Neural-network predictions for possibly hypothetical materials (not first-principles results):

We ran ML-r²SCAN+rVV10 on anosovite-type Ta3N5(110)/loellingite FeAs2(010), fit 3 (remark: this method failed a lab check) and found that its work of separation is 0.97 J/m².

We ran ML-r²SCAN+rVV10 on cubic SrTe(100)/cubic Si(100) (remark: this method failed a lab check) and found that its work of separation is 0.76 J/m².

When hexagonal PtSb(10-10)/hexagonal V2AlC(0001) is calculated with ML-r²SCAN+rVV10 (remark: this method failed a lab check), the work of separation is 3.21 J/m².

We ran ML-r²SCAN+rVV10 on tetragonal TlInSe2(100)/cubic CaS(100) (remark: this method failed a lab check) and found that its work of separation is 0.30 J/m².

We ran ML-r²SCAN+rVV10 on Fm-3m CaSe(100) on P213 FeSi(100), fit 3 (remark: this method failed a lab check) and found that its work of separation is 1.20 J/m².

When R-3m Bi3Se4(0001) on Ama2 Sr2SnS4(100) is calculated with ML-r²SCAN+rVV10 (remark: this method failed a lab check), the work of separation is 0.32 J/m².

When I-42m V3S(110) on F-43m YNiSb(110) is calculated with ML-r²SCAN+rVV10 (remark: this method failed a lab check), the work of separation is 2.24 J/m².

We ran ML-r²SCAN+rVV10 on Fm-3m NdSb(100) on P63/mmc Ru(0001), fit 2 (remark: this method failed a lab check) and found that its work of separation is 2.57 J/m².

We ran ML-r²SCAN+rVV10 on hexagonal Sr(10-10)/orthorhombic GeSe(100) (remark: this method failed a lab check) and found that its work of separation is 1.44 J/m².

When CsCl-type TbMg(100)/wurtzite-derived Zn2PN3(100) is calculated with ML-r²SCAN+rVV10 (remark: this method failed a lab check), the work of separation is 2.69 J/m².

We ran ML-r²SCAN+rVV10 on pyrochlore Lu2Sn2O7(110)/body-centered cubic W(100), fit 3 (remark: this method failed a lab check) and found that its work of separation is 2.62 J/m².

When t-HfO2(001)/cubic SrPd2(100) is calculated with ML-r²SCAN+rVV10 (remark: this method failed a lab check), the work of separation is 1.51 J/m².

We ran ML-r²SCAN+rVV10 on monoclinic ScNbO4(11-1)/cubic TaN(100) (remark: this method failed a lab check) and found that its work of separation is 1.96 J/m².

We ran ML-r²SCAN+rVV10 on I41md NbP(001) on Pnma Sr3GeO(100) (remark: this method failed a lab check) and found that its work of separation is 1.52 J/m².

When face-centered cubic Pt(111)/tetragonal YSi2(001) is calculated with ML-r²SCAN+rVV10 (remark: this method failed a lab check), the work of separation is 4.81 J/m².

We ran ML-r²SCAN+rVV10 on P42/mnm CrO2(110) on Fm-3m Cu(111) (remark: this method failed a lab check) and found that its work of separation is 2.16 J/m².

We ran ML-r²SCAN+rVV10 on hexagonal WC(10-10)/cubic KZnF3(100) (remark: this method failed a lab check) and found that its work of separation is 0.75 J/m².

When rhombohedral RbLaO2(0001)/hexagonal SrIn2P2(0001) is calculated with ML-r²SCAN+rVV10 (remark: this method failed a lab check), the work of separation is 0.28 J/m².

We ran ML-r²SCAN+rVV10 on tetragonal YB4(100)/cubic ScPt3(111) (remark: this method failed a lab check) and found that its work of separation is 3.19 J/m².

We ran ML-r²SCAN+rVV10 on C2/m Ti8Se3(001) on Im-3m W(100), fit 3 (remark: this method failed a lab check) and found that its work of separation is 4.52 J/m².

When bct In(101)/orthorhombic perovskite SrNbO3(010) is calculated with ML-r²SCAN+rVV10 (remark: this method failed a lab check), the work of separation is 1.20 J/m².

We ran ML-r²SCAN+rVV10 on cubic RbBr(100)/trirutile-type Bi2MgO6(100) (remark: this method failed a lab check) and found that its work of separation is 0.44 J/m².

We ran ML-r²SCAN+rVV10 on B2 TmTl(110)/hexagonal Ti3Se4(10-10) (remark: this method failed a lab check) and found that its work of separation is 1.62 J/m².

When I4/mmm In(001) on P21/m ZrS3(001) is calculated with ML-r²SCAN+rVV10 (remark: this method failed a lab check), the work of separation is 0.42 J/m².

When cubic Li2S(110)/tetragonal AlGaAs2(112) [zincblende (110)] is calculated with ML-r²SCAN+rVV10 (remark: this method failed a lab check), the work of separation is 1.35 J/m².

We ran ML-r²SCAN+rVV10 on trigonal MgCl2(0001)/trigonal TiTe2(0001) (remark: this method failed a lab check) and found that its work of separation is 0.21 J/m².

We ran ML-r²SCAN+rVV10 on rhombohedral Sb2Te3(0001)/face-centered cubic Pd(111), fit 4 (remark: this method failed a lab check) and found that its work of separation is 1.85 J/m².

We ran ML-r²SCAN+rVV10 on H-phase Ti2AlN(0001)/rhombohedral Sb2Te2Se(0001) (remark: this method failed a lab check) and found that its work of separation is 2.25 J/m².

We ran ML-r²SCAN+rVV10 on tetragonal NbAs(001)/cubic ScPt3(100), fit 2 (remark: this method failed a lab check) and found that its work of separation is 4.91 J/m².

We ran ML-r²SCAN+rVV10 on orthorhombic perovskite KNbO3(010)/tetragonal Ga2AsP(100) [zincblende (110)] (remark: this method failed a lab check) and found that its work of separation is 1.09 J/m².

When P21/c PrCuS2(001) on P-4m2 CdZnTe2(001) [zincblende (100)] is calculated with ML-r²SCAN+rVV10 (remark: this method failed a lab check), the work of separation is 0.58 J/m².

We ran ML-r²SCAN+rVV10 on rhombohedral In6WO12(0001)/orthorhombic SrCaSi(001) (remark: this method failed a lab check) and found that its work of separation is 1.59 J/m².